ML estimates

Calculations on Mg6Al7Te9P5O47 in P6322 with ML-DFT-r2SCAN yield an electronic zero-frequency reflectivity R(0) of 0.09.